formula; space group; case; functional; ionization potential (IP) [eV]
U2BaRb2O7(11-20) surface; R3; from the bulk band edges; ML-r²SCAN+U; 4.5